ML-r2SCAN meta-GGA gives Be1 Mg2 Mn2 O19 Pd4 Zn4 in P1 (remark: without LO-TO splitting) a highest zone-center phonon frequency of 724 cm⁻¹.

ML-r2SCANh gives Ba1 In2 O4 in Pnma (remark: without LO-TO splitting) a highest zone-center phonon frequency of 586 cm⁻¹.

ML-r2SCAN+U gives Ba2FeGe2O7 in P-421m (remark: without LO-TO splitting) a highest zone-center phonon frequency of 826 cm⁻¹.

ML-r2SCAN meta-GGA predicts that ordered Zr0.75Ti2.25V3P in Fd-3m (remark: without LO-TO splitting) has a highest zone-center phonon frequency of 391 cm⁻¹.